## CHRbN$_2$ (P2$_1$2$_1$2$_1$, #19), (011) surface plane, from the bulk band edges
ML-r2SCAN+rVV10 results
electron affinity χ: 0.54 eV

## AgMo$_2$SbO$_8$ (P6$_3$/mmc, #194), (10$\bar{1}$0) surface plane, from the bulk band edges
ML-HSE results
electron affinity χ: 4.29 eV

## Ra3YFeO6 (R-3c), (01-12) surface, from the bulk band edges
ML-HSE results
electron affinity χ: 0.63 eV

## YHo(BO$_3$)$_2$ (R$\bar{3}$, #148), (0001) surface plane, from the bulk band edges
ML-HSE results
remark: 4f levels left out
electron affinity χ: -0.61 eV